Machine-learning estimates, not calculations

estimated r2SCAN+rVV10 gives a film of PrCd(110) [Pm-3m] on LaSn3(110) [Pm-3m] a work of separation (WoS) of 1.79 J/m².